Please note that all values here are machine-learned estimates of the indicated method's results, not actual calculations or measurements. Some random noise has been added.

The entry for a pair of adjacent defects in GaN comprising substitutional Re on the Ga site and the Ba_Ga substitutional defect records the estimated HSE06 pair stabilization energy (energy saved by combining two neutral defects into a neutral complex) as about 1.4 eV.
The estimated HSE06 result for the binding energy (drop in energy from two distant neutral defects to one neutral pair) of wurtzite ZnO with Ni occupying one Zn site sitting right next to a single Zn vacancy is 2.37 eV.
The estimated HSE06 functional places the pair binding energy for a single C atom replacing As in the first coordination shell of Br occupying one As site in GaAs (remark: all defects neutral) at about 1.5 eV.
Checked the estimated HSE06 pair stabilization energy (energy saved by combining two neutral defects into a neutral complex) for monolayer WSe2 with Cd at a site normally held by W sitting right next to an added Cu atom on top of the layer and got 2.3 eV.
The estimated HSE06 value of the pair dissociation energy (energy needed to split the neutral pair into isolated neutral defects) for substitutional Se on the O site and the Ni interstitial side by side in ZrSiO4 (I41/amd) is 0.7 eV.
Within estimated HSE06, the pair binding energy (energy of the isolated neutral defects minus that of the neutral pair) for a single B interstitial immediately neighbouring Mg occupying one Ti site in TiO2 (I41/amd) comes to about 4.90 eV.
For a system consisting of the Ga monovacancy with the Y_Ga substitutional defect as its nearest neighbour in InGaAs2 (P-4m2), the estimated HSE06 pairing energy (isolated neutral defects minus neutral pair, positive if bound) is 0.65 eV.
The estimated HSE06 number for the binding energy (neutral pair relative to its separate neutral parts, positive if bound) of Te at a site normally held by S as a nearest neighbour of Cr substituting for Zn in zinc-blende ZnS is 0.3 eV.
We report the estimated HSE06 pairing energy (isolated neutral defects minus neutral pair, positive if bound) for the first-neighbour pair formed by Nb occupying one Y site and a single Mn atom replacing Y in bixbyite Y2O3 as about 0.9 eV.
With estimated HSE06, the pairing energy (isolated neutral defects minus neutral pair, positive if bound) for a defect pair in θ-Al2O3 with an interstitial Zn atom next to Na at an interstitial site is about 0.4 eV.
The estimated HSE06 prediction for the pair binding energy (energy of the isolated neutral defects minus that of the neutral pair) of the defect formed when a vacancy left by a missing Mo atom captures an added Co atom on top of the layer in monolayer MoS2 is about 4.9 eV.
For the W_i defect and substitutional Zn on the Hf site in adjacent positions in the HfSiO4 lattice, the estimated HSE06 pair stabilization energy (energy saved by combining two neutral defects into a neutral complex) is 7.35 eV.
Checked the estimated HSE06 pair binding energy (neutral charge states, negative if unbound) for substitutional Li on the Y site adjacent to substitutional Fe on the Y site in Y2O3 (Ia-3) and got about 1.1 eV.
The estimated HSE06 functional places the binding energy (cost of moving the two defects far apart, all species neutral) for the nearest-neighbour configuration of an interstitial Cu atom and Re occupying one N site in Si2N2O (Cmc21) at 3.66 eV.
Note that the estimated HSE06 defect binding energy (pair and separate parts all uncharged, positive means bound) for the Ti interstitial in the first coordination shell of the C_Hf substitutional defect in Hf0.5Zr0.5O2 in hafnia's polar orthorhombic form, with Hf and Zr in alternate (001) planes is about 4.0 eV.
We consider the Ru_i defect next to O on the N sublattice in bulk hexagonal BN, for which the estimated HSE06 neutral complex binding energy is 2.2 eV.
The predicted pairing energy (isolated neutral defects minus neutral pair, positive if bound) for Sc substituting for Ga immediately neighbouring the Fe-on-Ga substitution in zinc-blende GaAs, using estimated HSE06, is 0.8 eV.
